Estimates for ideal, clean interfaces

strontium (10-11)/AlInAs2 (001) [zincblende (100)] junction | ML-estimated r2SCAN+rVV10 (remark: this method failed a lab check: work of separation) | ideal work of separation (W_sep): 1.64 J m-2
FeNi3 (111)/LiPd (10-10) junction | ML-estimated r2SCAN+rVV10 | ideal work of separation (W_sep): 3.39 J m-2
Fm-3m Co2MnSn(110) on R3m BaTiO3(11-20) | ML-estimated r2SCAN+rVV10 (remark: this method failed a lab check: work of separation) | ideal work of separation (W_sep): 1.61 J m-2
TaMoN (001)/beryllium (0001) junction | ML-estimated r2SCAN+rVV10 | ideal work of separation (W_sep): 1.72 J m-2
I4/mcm Pt3Ge(101) on P4/mmm MnAl(201) | ML-estimated r2SCAN+rVV10 | ideal work of separation (W_sep): 3.76 J m-2
SrTl (110)/cadmium (0001) junction | ML-estimated r2SCAN+rVV10 | ideal work of separation (W_sep): 1.22 J m-2
Fm-3m Ni(100) on R-3 BaSnF6(10-10) | ML-estimated r2SCAN+rVV10 (remark: this method failed a lab check: work of separation) | ideal work of separation (W_sep): 0.5 J m-2
CoPt (101)/magnesium stannide (111) junction | ML-estimated r2SCAN+rVV10 (remark: this method failed a lab check: work of separation) | ideal work of separation (W_sep): 2.21 J m-2
titanium nitride (001) bonded to lead tungstate (101) | ML-estimated r2SCAN+rVV10 (remark: this method failed a lab check: a work of adhesion's change between two substrates) | separation work: 0.96 J m-2
ruthenium (0001) bonded to molybdenum monocarbide (10−11) | ML-estimated r2SCAN+rVV10 (remark: this method has passed no lab check, and failed one on pairs that react) | separation work: 4.66 J m-2
Os(0001) on SiO2(100) (rutile structure) | ML-estimated r2SCAN+rVV10 (remark: this method failed a lab check: a work of adhesion's change between two substrates) | separation work: 0.46 J m-2
YZn (110)/copper gallium sulfide (101) junction | ML-estimated r2SCAN+rVV10 (remark: this method failed a lab check: work of separation) | ideal work of separation (W_sep): 1.98 J m-2
platinum silicide (100)/dicobalt silicide (001) junction | ML-estimated r2SCAN+rVV10 | ideal work of separation (W_sep): 3.75 J m-2
P-6m2 WC(10-11) on P-6m2 TaN(10-11) | ML-estimated r2SCAN+rVV10 | ideal work of separation (W_sep): 6.69 J m-2
P21/m MoTe2(001) on Fm-3m ScS(100) | ML-estimated r2SCAN+rVV10 | ideal work of separation (W_sep): 0.75 J m-2
P-4m2 AlInP2(100) [zincblende (110)] on R-3 Y6WO12(11-20) | ML-estimated r2SCAN+rVV10 | ideal work of separation (W_sep): 1.24 J m-2
scandium antimonide (100)/VRh3 (110) junction | ML-estimated r2SCAN+rVV10 | ideal work of separation (W_sep): 2.9 J m-2
nickel monoboride (010)/rubidium fluoride (100) junction | ML-estimated r2SCAN+rVV10 (remark: this method failed a lab check: work of separation) | ideal work of separation (W_sep): 0.36 J m-2
gold (110)/Ba4As2O (001) junction | ML-estimated r2SCAN+rVV10 (remark: this method failed a lab check: work of separation) | ideal work of separation (W_sep): 1.75 J m-2
Ta2Ni (110)/arsenic triselenide (010) junction | ML-estimated r2SCAN+rVV10 (remark: this method failed a lab check: work of separation) | ideal work of separation (W_sep): 3.16 J m-2
palladium silicide (0001)/Nb3B4 (001) junction | ML-estimated r2SCAN+rVV10 | ideal work of separation (W_sep): 3.97 J m-2
gold (111) bonded to sodium oxide (111) | ML-estimated r2SCAN+rVV10 (remark: this method failed a lab check: a work of adhesion's change between two substrates) | separation work: 0.69 J m-2
I4/m Nb4N5(100) on Pmmn TaNi3(010) | ML-estimated r2SCAN+rVV10 | ideal work of separation (W_sep): 3.26 J m-2
titanium trialuminide (101)/zinc (10-10) junction | ML-estimated r2SCAN+rVV10 | ideal work of separation (W_sep): 2.66 J m-2